{"formula": "BaCu2Ga", "sg": "P21/m", "xc": "ML-r²SCAN", "lowest plasma frequency [eV]": 2.32}
{"formula": "Ge3Sr5", "sg": "I4/mcm", "xc": "ML-r²SCAN", "lowest plasma frequency [eV]": 0.59}
{"formula": "MnPt3", "sg": "C2/m", "xc": "ML-r²SCAN", "lowest plasma frequency [eV]": 2.89}
{"formula": "ordered Ta0.625Nb0.375", "sg": "P4/mmm", "xc": "ML-r²SCAN", "lowest plasma frequency [eV]": 7.26}
{"formula": "As4Ba2Cu3", "sg": "Cmce", "xc": "ML-r2SCAN+rVV10", "lowest plasma frequency [eV]": 1.57}
{"formula": "CuSn3Zr5", "sg": "P63/mcm", "xc": "ML-r²SCAN", "lowest plasma frequency [eV]": 2.00}
{"formula": "PtRuTa2", "sg": "I4/mmm", "xc": "ML-r²SCAN", "lowest plasma frequency [eV]": 6.40}
{"formula": "Au2CaSb", "sg": "P4/mmm", "xc": "ML-r²SCAN", "lowest plasma frequency [eV]": 5.45}
{"formula": "Sr3Zn", "sg": "Pnma", "xc": "ML-r²SCAN", "lowest plasma frequency [eV]": 1.59}
{"formula": "MnRuY2", "sg": "Amm2", "xc": "ML-r²SCAN", "lowest plasma frequency [eV]": 1.67}
{"formula": "Ca5Pd6Pt", "sg": "Cmmm", "xc": "ML-r²SCAN", "lowest plasma frequency [eV]": 3.31}
{"formula": "Sr2GaPdIn4", "sg": "Amm2", "xc": "ML-r²SCAN", "lowest plasma frequency [eV]": 3.62}
{"formula": "Rh2Zn", "sg": "Immm", "xc": "ML-r²SCAN", "lowest plasma frequency [eV]": 3.85}
{"formula": "Ag2Ir6Rh", "sg": "P-3m1", "xc": "ML-r²SCAN", "lowest plasma frequency [eV]": 3.97}
{"formula": "AlBa2TmZn4", "sg": "Pmmm", "xc": "ML-r²SCAN", "lowest plasma frequency [eV]": 2.20}
{"formula": "TiPtMg", "sg": "P63/mmc", "xc": "ML-r²SCAN", "lowest plasma frequency [eV]": 3.05}
{"formula": "FeSr6Zn", "sg": "Amm2", "xc": "ML-r²SCAN", "lowest plasma frequency [eV]": 1.44}
{"formula": "Ti2FeCu", "sg": "P4/mmm", "xc": "ML-r²SCAN", "lowest plasma frequency [eV]": 4.06}
{"formula": "PrIr3Be2", "sg": "P6/mmm", "xc": "ML-r²SCAN", "lowest plasma frequency [eV]": 4.05}
{"formula": "AsLa5Ni3Si6Zr12", "sg": "P63/mcm", "xc": "ML-r²SCAN", "lowest plasma frequency [eV]": 1.52}
{"formula": "In5S5Se", "sg": "C2/m", "xc": "ML-r²SCAN", "lowest plasma frequency [eV]": 3.32}
{"formula": "Y5MgAu4", "sg": "P4/mmm", "xc": "ML-r²SCAN", "lowest plasma frequency [eV]": 3.69}
{"formula": "MgSn2Zr", "sg": "P4/mmm", "xc": "ML-r²SCAN", "lowest plasma frequency [eV]": 5.08}
{"formula": "As8Fe6Mg3Sc", "sg": "Pmm2", "xc": "ML-r²SCAN", "lowest plasma frequency [eV]": 0.82}